Learned estimates of DFT results for materials that may not exist (not calculations)

## MoNbTa$_4$ (C2/m)
ML-DFT (r2SCAN) results
shear elastic modulus: 61 GPa

## Zn$_2$SiO$_4$ phase II, Li interstitial defect (Li$_\text{i}$)
an ML model of the study of a defect (r2SCAN, against HSE06's band edges) results
remark: further charges may be stable
defect formation energy for a midgap Fermi level, minimized over the allowed atomic chemical potentials: 0.0 eV

## Al$_x$Ga$_{1-x}$N (x = 0.5625)/Mg$_{0.375}$Cd$_{0.125}$Zn$_{0.5}$O interface on a (0001) Mg$_{0.3125}$Zn$_{0.6875}$O substrate
ML-HSE06 + spin-orbit coupling results
remark: this method failed a lab check
band offset CBM(Mg$_{0.375}$Cd$_{0.125}$Zn$_{0.5}$O) − CBM(Al$_{0.5625}$Ga$_{0.4375}$N): -0.8 eV

## TaScN (P4/nmm), N diffusion via vacancies, path: the easiest
ML-r2SCAN on a learned potential's paths results
E$_m$: 2.7 eV

## BaHf$_x$Ti$_{1-x}$O$_3$ (x = 0.75)/KTaO$_3$ interface on a (001) BiScO$_3$ substrate
an ML model of a dielectric-dependent hybrid + spin-orbit coupling results
remark: this method failed a lab check
band offset VBM(BaHf$_{0.75}$Ti$_{0.25}$O$_3$) − VBM(KTaO$_3$): -0.2 eV

## TiTa3C (Amm2), (111) surface
ML-DFT (r2SCAN) results
surface formation energy: 2.7 J m⁻²

## ZnSe/GaP$_{1-x}$Sb$_x$ (x = 0.3125) interface on a (001) GaAs substrate
ML-HSE06 + spin-orbit coupling results
remark: this method failed a lab check
band offset VBM(ZnSe) − VBM(GaP$_{0.6875}$Sb$_{0.3125}$): -1.1 eV

## β-Al$_x$In$_{1-x}$GaO$_3$ (x = 0.75)/β-(Al$_x$In$_{1-x}$)$_2$O$_3$ (x = 0.75) interface on a (010) β-Al$_{1.25}$In$_{0.25}$Ga$_{0.5}$O$_3$ substrate
an ML model of a dielectric-dependent hybrid + spin-orbit coupling results
remark: this method failed a lab check
band offset VBM(β-Al$_{0.75}$In$_{0.25}$GaO$_3$) − VBM(β-Al$_{1.5}$In$_{0.5}$O$_3$): 0.3 eV

## Ru(0001)/NbN(001) interface
ML-r2SCAN+rVV10 results
remark: this method failed a lab check
work of separation W$_{sep}$: 3.4 J m⁻²

## non-crystalline Ga$_{46}$As$_{17}$S$_{37}$
ML-r2SCAN+D3 results
remark: a learned potential made the glass
energy of formation: -0.6 eV atom⁻¹

## AlCd/ZrO$_2$ gate stack
ML-DFT (r2SCAN) results
remark: a learned potential made the glass; this method failed a lab check
EWF: 3.6 eV

## YLaS$_2$ (R$\bar{3}$m)
ML-DFT (r2SCAN) results
formation energy: -2.3 eV atom⁻¹

## amorphous La54Ti36Ba10 oxide
ML-r2SCAN+rVV10 results
remark: a learned potential made the glass
material density: 5.4 g cm⁻³

## Mg$_2$AlSi$_2$ (P4/mbm), (001)-oriented surface
ML-DFT (r2SCAN) results
WF: 4.0 eV

## C$_8$H$_{20}$N$_4$P$_2$S$_2$ (P2$_1$/c)
ML-r2SCAN+rVV10 results
electron band mass: 3 m₀

## amorphous Ti0.8Si0.2O2 on InP
ML-r2SCAN with hybrid band edges results
remark: a learned potential made the glass; this method failed a lab check
CBO (Ti$_{0.8}$Si$_{0.2}$O$_2$ relative to InP): 1.6 eV

## In(001)/PbI$_2$ monolayer
ML-r2SCAN+rVV10 with HSE06 band edges results
remark: this method failed a lab check
E$_c$ − E$_F$ at the interface: -0.2 eV

## AuMg$_2$Ba$_8$ (C2/m), (10$\bar{3}$)-oriented surface
ML-DFT (r2SCAN) results
WF: 2.4 eV

## amorphous Ni67Zr12Co21
ML-DFT (r2SCAN) results
remark: a learned potential made the glass; the modulus is about 15% above a fully relaxed glass's
E-modulus: 130 GPa

## SbTeSe (P2$_1$), (100)-oriented surface
ML-RPBE results
DFT-RPBE adsorption energy E$_{ads}$ of N: 2.1 eV

## ZnCu$_2$GeTe$_2$S$_2$ (P1)
ML-DFT (r2SCAN) results
κ$_L$ (avg., isotopically pure, 300 K, r2SCAN-BTE): 7 W/(m K)

## Ti$_4$Be$_3$C$_6$ (R3m), (01$\bar{1}$8)-oriented surface
ML-DFT (r2SCAN) results
surface formation energy: 1.9 J m⁻²

## AgK$_{23}$Si$_{12}$O$_{36}$ (P1)
ML-hybrid DFT (HSE06) results
formation energy: -2.4 eV atom⁻¹

## Pd$_6$Ni$_2$W (C2/m)
ML-r2SCAN, quasi-harmonic to first order results
mean linear thermal expansion coefficient at 300 K from r2SCAN: 12 ×10⁻⁶ K⁻¹

## Cu$_3$NbS$_4$(100) (P$\bar{4}$3m) grown on RbDyS$_2$(10$\bar{1}$1) (R$\bar{3}$m)
ML-r2SCAN+rVV10 with HSE06 band edges results
remark: 4f levels left out
band offset VBM(Cu$_3$NbS$_4$) − VBM(RbDyS$_2$): 0.2 eV

## ZnAt2 (R-3m)
ML-r2SCAN+rVV10 results
electron band mass: 0.23 m₀

## 2L-ClPtTe$_4$
ML-r2SCAN+rVV10 results
remark: this method failed a lab check
ideal work of separation: 0.46 J m⁻²

## Al$_7$Ca$_4$BO$_{16}$ (P1)
ML-DFT (r2SCAN) results
B$_0$: 106 GPa

## TiBi (P4/nmm)
ML-DFT (r2SCAN) results
intrinsic resistivity at 300 K: 35 micro-ohm cm

## ZnSiN$_2$(010) (Pna2$_1$) grown on InP(110) (F$\bar{4}$3m)
ML-r2SCAN+rVV10 with HSE06 band edges results
band offset VBM(ZnSiN$_2$) − VBM(InP): -1.4 eV

## AlBiO$_3$ (Pnma), (110)-oriented surface, from the bulk band edges
ML-r2SCAN+U results
ionization energy: 5.8 eV

## ScKSeTe (R3m), temperature: 300 K
ML-DFT (r2SCAN) results
lattice thermal conductivity κ$_{pure}$ of isotopically pure material: 3.0 W/(m K)